Estimates for ideal, clean interfaces

ML-estimated r2SCAN+rVV10 gives SrCaGe(001) [Pnma] grown on Sr$_2$Sn(100) [Pnma] a work of separation of 0.79 J/m².

ML-estimated r2SCAN+rVV10 predicts that Pt$_2$Si$_3$(0001) [P6$_3$/mmc] grown on BaCu$_2$S$_2$(101) [Pnma] (remark: this method failed a lab check: work of separation) has a work of separation of 1.45 J/m².

ML-estimated r2SCAN+rVV10 gives Im-3m Li(110) on Fm-3m Fe3Si(111) a work of separation of 2.21 J/m².

ML-estimated r2SCAN+rVV10 gives CuAl$_2$(101) [I4/mcm] grown on BiOBr(001) [P4/nmm] (remark: this method failed a lab check: work of separation) a work of separation of 0.26 J/m².

ML-estimated r2SCAN+rVV10 predicts that Nb$_3$Se$_4$(11-20) [P6$_3$/m] grown on PbS(111) [Fm-3m] (remark: this method failed a lab check: work of separation) has a work of separation of 0.41 J/m².

ML-estimated r2SCAN+rVV10 gives P42/mnm IrO2(100) on I-42m Cu2HgGeS4(110) (remark: this method failed a lab check: work of separation) a work of separation of 1.46 J/m².

ML-estimated r2SCAN+rVV10 predicts that AgMg(110) deposited on LiF(001) (remark: this method failed a lab check: a work of adhesion's change between two substrates) has a work of separation of 0.48 J/m².

ML-estimated r2SCAN+rVV10 predicts that NbB$_2$(10-11) [P6/mmm] grown on As$_2$SO$_6$(001) [P2$_1$2$_1$2] (remark: this method failed a lab check: work of separation) has a work of separation of 0.73 J/m².

ML-estimated r2SCAN+rVV10 gives Pt(111) [Fm-3m] grown on Ti$_2$InN(0001) [P6$_3$/mmc] a work of separation of 6.18 J/m².

ML-estimated r2SCAN+rVV10 gives Zr$_5$Te$_4$(110) [I4/m] grown on CaIn$_2$P$_2$(10-12) [P6$_3$/mmc] (remark: this method failed a lab check: work of separation) a work of separation of 0.96 J/m².

ML-estimated r2SCAN+rVV10 predicts that Fm-3m Ir2P(111) on Pm-3m SrTl(100) has a work of separation of 2.52 J/m².

ML-estimated r2SCAN+rVV10 predicts that TaRu(101) [P4/mmm] grown on NaCl(100) [Fm-3m] (remark: this method failed a lab check: work of separation) has a work of separation of 0.48 J/m².

ML-estimated r2SCAN+rVV10 gives RuAl(100) [Pm-3m] grown on RuO$_2$(110) [P4$_2$/mnm] a work of separation of 3.3 J/m².

ML-estimated r2SCAN+rVV10 predicts that ZrTe$_3$(001) [P2$_1$/m] grown on ZrOS(110) [P2$_1$3] (remark: this method failed a lab check: work of separation) has a work of separation of 0.42 J/m².

ML-estimated r2SCAN+rVV10 gives Pnma Ni2Si(100) on P6/mmm YCu5(0001) a work of separation of 3.36 J/m².

ML-estimated r2SCAN+rVV10 predicts that Pt$_2$Si(101) [I4/mmm] grown on MnPd(001) [P4/mmm] has a work of separation of 3.49 J/m².